{"compound": "orthorhombic Ti4CoIr (0 1 0) surface", "space_group": "Pmn21", "method": "ML-RPBE", "E_ads(H) from RPBE [eV]": -0.94}
{"compound": "La2Ni4CuGe3", "space_group": "P-4m2", "system": "(001) surface", "method": "ML-RPBE", "E_ads(N) from RPBE [eV]": -0.49}
{"compound": "hexagonal NiTa4O11 (21-30) surface", "space_group": "P6322", "method": "ML-RPBE", "E_ads of H2O (RPBE) [eV]": -1.06}
{"compound": "tetragonal Hf2N (dihafnium nitride)", "space_group": "I41/amd", "system": "(1 0 0) surface plane", "method": "an ML model of the study of adsorption in HSE06+D4 (starting from r2SCAN's structures)", "CO adsorption energy (HSE06+D4) [eV]": -3.88}
{"compound": "tetragonal FeIr2Ga5 (0 0 1) surface", "space_group": "P-4n2", "method": "ML-RPBE", "E_ads(N) from RPBE [eV]": 0.52}
{"compound": "monoclinic Ca6Cs2O (0 1 0) surface", "space_group": "C2/m", "method": "an ML model of the study of adsorption in HSE06+D4 (starting from r2SCAN's structures)", "ΔE_H* (HSE06+D4) [eV]": -0.76}
{"compound": "tetragonal Hf2TaPt5B2 (3 1 1) surface", "space_group": "P4/mbm", "method": "ML-r2SCAN", "E_ads(H) from r2SCAN [eV]": -0.80}
{"compound": "orthorhombic LiMgAlTe3 (0 1 1) surface", "space_group": "C2221", "method": "an ML model of the study of adsorption in HSE06 (starting from r2SCAN+rVV10's structures)", "oxygen adsorption energy calculated with the HSE06 hybrid functional [eV]": 0.57}
{"compound": "Hf2Ti3Ge4", "space_group": "Pnma", "system": "(103) surface", "method": "ML-r2SCAN", "E_ads(H) from r2SCAN [eV]": -1.18}
{"compound": "hexagonal Zr2Al3C4 (20-23) surface", "space_group": "P63/mmc", "method": "ML-r2SCAN", "E_ads(N) from r2SCAN [eV]": -1.10}
{"compound": "tetragonal TiSiO4 (titanium orthosilicate)", "space_group": "I-4", "system": "(1 1 0) surface plane", "method": "an ML model of the study of adsorption in HSE06+D4 (starting from r2SCAN+rVV10's structures)", "ΔE_H* (HSE06+D4) [eV]": -0.08}
{"compound": "orthorhombic Sr2Cu9Zn (1 1 0) surface", "space_group": "Cmmm", "method": "ML-RPBE", "E_ads(H) from RPBE [eV]": -0.40}
{"compound": "tetragonal NbNiRhPt (0 0 1) surface", "space_group": "I-4m2", "method": "ML-r2SCAN", "E_ads(O) from r2SCAN [eV]": -0.87}
{"compound": "cubic SiTi (1 0 0) surface", "space_group": "Pm-3m", "method": "ML-r2SCAN", "E_ads(H) from r2SCAN [eV]": -0.22}
{"compound": "monoclinic Y8TiSi4Mo3 (2 0 1) surface", "space_group": "P21/m", "method": "ML-RPBE", "E_ads(S) from RPBE [eV]": -3.41}
{"compound": "ZrTaTiVN2", "space_group": "Pmmm", "system": "(001) surface", "method": "an ML model of the study of adsorption in HSE06 (starting from r2SCAN's structures)", "hydrogen adsorption energy calculated with the HSE06 hybrid functional [eV]": -0.32}